amorphous Y35C36B21W8 at 2.071 g/cm³
functional: ML-r²SCAN+rVV10
remark: a learned potential made the glass
Young's modulus: 111 GPa

amorphous gallium-germanium-antimony-selenium (15 at.% Ga, 8 at.% Ge, 7 at.% Sb and 70 at.% Se)
functional: ML-r²SCAN+rVV10
remark: a learned potential made the glass
Young's modulus: 20 GPa